Estimates for ideal, clean interfaces

compound; theory; remark; result
Ni3S2(10-11) on BaSrTi2O6(110) [perovskite (100)]; ML-estimated r2SCAN+rVV10; this method failed a lab check: work of separation; work of interfacial separation 1.2 J/m2
VNi3(101) on YGe(111); ML-estimated r2SCAN+rVV10; -; work of interfacial separation 3.4 J/m2
CuAu(101) deposited on V-terminated VB2(0001) (aluminium diboride structure); ML-estimated r2SCAN+rVV10; this method has passed no lab check, and failed one on pairs that react; work of separation (WoS) 4 J/m2
HfSi(001) on SrZnO2(101); ML-estimated r2SCAN+rVV10; this method failed a lab check: work of separation; work of interfacial separation 1.6 J/m2
CrB(021) on NiSi(001); ML-estimated r2SCAN+rVV10; -; work of interfacial separation 4.6 J/m2
CuZn(110) deposited on YF3(010) (β-YF3 structure); ML-estimated r2SCAN+rVV10; this method failed a lab check: a work of adhesion's change between two substrates; work of separation (WoS) 0.3 J/m2
P42/nmc Nb4O5(201) on Fd-3m Ag2MoO4(111); ML-estimated r2SCAN+rVV10; this method failed a lab check: work of separation; work of interfacial separation 1.7 J/m2
ZrN(100) on Cu15Si4(110); ML-estimated r2SCAN+rVV10; -; work of interfacial separation 2.4 J/m2
CuInO2(11-20) on Ag2O(110); ML-estimated r2SCAN+rVV10; -; work of interfacial separation 1.6 J/m2
Co2B(101) on Pr(0001); ML-estimated r2SCAN+rVV10; -; work of interfacial separation 3.4 J/m2
Ta2C(01-11) on TaS2(0001); ML-estimated r2SCAN+rVV10; -; work of interfacial separation 2.2 J/m2
In4Se3(100) on KMgF3(100); ML-estimated r2SCAN+rVV10; -; work of interfacial separation 0.4 J/m2